Estimates from a network trained on simulations for materials that may not exist.

ML-hybrid DFT (HSE06) predicts that ZrI$_2$O in Cmcm has a predicted E$_g$ of 1.88 eV.

ML-r2SCAN+rVV10 gives a R$\bar{3}$c InBO$_3$(10$\bar{1}$1)/P3$_1$21 AlAsO$_4$(0001) stack (remark: this method failed a lab check) a W$_{sep}$ of 1.62 J m-2.